body-centered tetragonal In, dilute Ta impurity by ML-r²SCAN → heat of solution from its element 1.89 eV
Al3Mg9V4Zr4 (space group #146) by ML-r²SCAN → plasma frequency 1.81 eV
a-Ba0.7Hf0.3O1.3 deposited on ML MoS2 by ML-r2SCAN with hybrid band edges (remark: a learned potential made the glass; this method failed a lab check) → electron barrier 3.34 eV
ordered K0.5Li0.5Cu3S2 (space group #8) by ML-r2SCAN+rVV10 → bulk modulus 58 GPa